Compound & Theory & Remark & Work of separation [J/m²] \\
\hline
fluorite-type DyH2(110)/trigonal SiO2(10-11) interface, lattice match 2 & ML-r2SCAN+rVV10 & this method failed a lab check & 2.61 \\
hexagonal InN(11-20)/β-Mo2N(001) interface & ML-r2SCAN+rVV10 & this method failed a lab check & 2.81 \\
R-3m LaSb5O12(10-14) on P3121 Te(10-10) & ML-r2SCAN+rVV10 & this method failed a lab check & 0.44 \\
B2 ErMg(110)/trigonal MgI2(0001) interface & ML-r2SCAN+rVV10 & this method failed a lab check & 0.26 \\
hexagonal Zr5Al3C(10-11)/tetragonal HfH2(101) interface & ML-r2SCAN+rVV10 & this method failed a lab check & 2.64 \\
Im-3m Ta(110) on Pmn21 Te2SO7(110) & ML-r2SCAN+rVV10 & this method failed a lab check & 3.89 \\
D8m V5Si3(110)/hexagonal CuS(0001) interface & ML-r2SCAN+rVV10 & this method failed a lab check & 3.76 \\
trigonal NiTe2(0001)/α-SnWO4(100) interface & ML-r2SCAN+rVV10 & this method failed a lab check & 0.28 \\
trigonal HfS2(0001)/grossite CaAl4O7(100) interface & ML-r2SCAN+rVV10 & this method failed a lab check & 0.29 \\
cubic TmAu(111)/tetragonal Zr2Ni(110) interface & ML-r2SCAN+rVV10 & this method failed a lab check & 3.28 \\
Fm-3m Ag(111) on I-43d Bi4Si3O12(110) & ML-r2SCAN+rVV10 & this method failed a lab check & 0.64 \\
cubic CdSe(100)/pyrite-type RuTe2(100) interface & ML-r2SCAN+rVV10 & this method failed a lab check & 0.83 \\
D03 LaMg3(110)/SiC(110) (F-43m) interface & ML-r2SCAN+rVV10 & this method failed a lab check & 2.75 \\
hexagonal Mg(10-11)/α-W(110) interface & ML-r2SCAN+rVV10 & this method failed a lab check & 2.96 \\
pyrite-type CuS2(100)/InSe(0001) (P6_3/mmc) interface & ML-r2SCAN+rVV10 & this method failed a lab check & 0.28 \\
hcp Lu(10-10)/cubic RbAu(110) interface & ML-r2SCAN+rVV10 & this method failed a lab check & 1.45 \\